Estimated by a model fitted to DFT

Task: estimate the estimated HSE06 result for a complex of a single F interstitial and Sc at a site normally held by Ge at nearest-neighbour separation in rutile GeO2.
Answer: binding energy associated with Sc_Ge(-1) + F_i(-1) → Sc_Ge–F_i(-2) 0.21 eV

Task: estimate the ML-HSE06 result for the Zn_Ti-Co_i complex in anatase (TiO2).
Answer: association energy for Zn_Ti(0) + Co_i(+3) → Zn_Ti–Co_i(+3) 0.67 eV